## Ga1 Hf4 Si3 [Pmm2, no. 25], Si_i diffusion, path: the easiest
ML-r2SCAN on a learned potential's paths results
E_mig: 0.93 eV

## Cu1 S2 Ti1 [I-42d, no. 122], Cu_i diffusion, ion charge: 1, path: the easiest
ML-r2SCAN on a learned potential's paths results
E_mig: 0.08 eV

## Ba2 Dy1 Li3 O7 [Pmmm, no. 47], vacancy-mediated oxygen self-diffusion, path: the easiest
ML-r2SCAN on a learned potential's paths results
E_mig: 0.87 eV

## nickel monoboride (NiB) [Pnma, no. 62], vacancy-mediated boron self-diffusion, path: the easiest
ML-r2SCAN on a learned potential's paths results
E_mig: 0.90 eV

## Mg3Mn2N4 [C2/c], N migration by the vacancy mechanism, charge: 2, path: the easiest
ML-HSE06 on a learned potential's paths results
E_mig: 1.41 eV

## WO3 [I-42d], W migration by the vacancy mechanism, charge: 3, path: the easiest
ML-r2SCAN on a learned potential's paths results
E_mig: 2.45 eV

## Gd1 S3 Sc1 [Pnma, no. 62], vacancy-mediated gadolinium self-diffusion, ion charge: 3, path: the easiest
ML-r2SCAN on a learned potential's paths results
E_mig: 2.00 eV

## O14 Sc4 Sn1 Ti3 [R-3m, no. 166], vacancy-mediated tin self-diffusion, ion charge: 2, path: the easiest
ML-HSE06 on a learned potential's paths results
E_mig: 2.05 eV

## CoRh4 [I4/m], Rh migration by the vacancy mechanism, path: the easiest
ML-r2SCAN on a learned potential's paths results
E_mig: 1.60 eV

## Au1 N1 Ta1 Ti1 [P-3m1, no. 164], Ti_i diffusion, path: the easiest
ML-r2SCAN on a learned potential's paths results
E_mig: 0.98 eV

## B1 Ti1 W1 [Cmcm, no. 63], Ti_i diffusion, path: the easiest
ML-r2SCAN on a learned potential's paths results
E_mig: 0.71 eV

## C6H7NO3S [Pca21], C migration by the vacancy mechanism, charge: 2, path: the easiest
ML-r2SCAN on a learned potential's paths results
E_mig: 0.96 eV

## ordered Hg0.5Zn0.5Se [P-4m2, no. 115], vacancy-mediated zinc self-diffusion, ion charge: 2, path: the easiest
ML-HSE06 on a learned potential's paths results
E_mig: 1.22 eV

## Bi1 Ga1 O5 Sr1 [C2/c, no. 15], vacancy-mediated bismuth self-diffusion, ion charge: 2, path: the easiest
ML-r2SCAN on a learned potential's paths results
E_mig: 2.03 eV

## O6 Rh1 Sm1 Sr3 [R-3c, no. 167], Sr_i diffusion, ion charge: 2, path: the easiest
ML-HSE06 on a learned potential's paths results
E_mig: 0.26 eV

## Li2RhSb [F-43m], Rh migration by the vacancy mechanism, path: the easiest
ML-r2SCAN on a learned potential's paths results
E_mig: 1.35 eV

## Cu1 O5 Sb2 Sr1 [P-3, no. 147], vacancy-mediated oxygen self-diffusion, path: the easiest
ML-r2SCAN on a learned potential's paths results
E_mig: 0.58 eV

## plutonium(IV) oxide (PuO2) [Cmcm, no. 63], vacancy-mediated oxygen self-diffusion, path: the easiest
ML-r2SCAN on a learned potential's paths results
E_mig: 0.47 eV

## N2 O2 Sr1 Zr2 [Pbcn, no. 60], vacancy-mediated strontium self-diffusion, ion charge: 2, path: the easiest
ML-HSE06 on a learned potential's paths results
E_mig: 1.20 eV

## CaZn3S4 [P63/mmc], Zn migration by the vacancy mechanism, charge: 3, path: the easiest
ML-HSE06 on a learned potential's paths results
E_mig: 1.01 eV

## RaTiSi3O9 [P-6c2], Ra migration by the interstitial mechanism, charge: 2, path: the easiest
ML-HSE06 on a learned potential's paths results
E_mig: 2.83 eV

## Al2 Ca1 Ir2 [P4/nmm, no. 129], vacancy-mediated aluminum self-diffusion, path: the easiest
ML-r2SCAN on a learned potential's paths results
E_mig: 1.49 eV

## Co4 Sn5 [C2/m, no. 12], vacancy-mediated tin self-diffusion, path: the easiest
ML-r2SCAN on a learned potential's paths results
E_mig: 0.85 eV

## Ba5 Ge1 Sb2 [Pnma, no. 62], Ge_i diffusion, ion charge: 3, path: the easiest
ML-HSE06 on a learned potential's paths results
E_mig: 0.84 eV